Crystal, Space group, Case, Functional, Remark, Result
CuInZrSe3, P21/m, -, ML-DFT-HSE06, -, estimated band gap 0.85 eV
Ba₆TaP₃Ir₃O₂₄, "Fddd, No. 70", -, ML-DFT-r2SCAN, -, electronic permittivity by r2SCAN 5.66
cubic magnesium scandium sulfide (110) on top of orthorhombic antimony selenide (100), -, -, ML-r²SCAN+rVV10, this method failed a lab check, work of separation 0.37 J/m²
Fe₂₁Mg₂B₆, "Fm3̄m, No. 225", (111) slab, ML-DFT-r2SCAN, -, work function 4.20 eV
erbium monosulfide contact to germanium(111), -, -, ML-r²SCAN with HSE06 band edges, this method failed a lab check; 4f levels left out, electron barrier 0.61 eV
pentatitanium trisilicide contact to gallium nitride (0001̄), -, -, ML-DFT-r2SCAN, -, interface energy 0.45 J/m²
Ag₂Hg₂SbPd₂, "I4₁/amd, No. 141", -, ML-r²SCAN+rVV10, -, shear modulus 20.7 GPa
MgNiO₂, "P4/mmm, No. 123", (110) slab, ML-r²SCAN+U, -, ionization energy 5.07 eV